formula  symmetry  case  functional  remark  result
amorphous Ge35Sb7Te46S12  -  -  ML-r2SCAN with HSE06's shift  a learned potential made the glass; this method failed a lab check  estimated optical band gap E_g from the Tauc plot 0.55 eV
(21-32)-oriented Ga4Sc2O9 surface  P63/mcm  from the bulk band edges  ML-HSE06  -  ionization potential (IP) 8.04 eV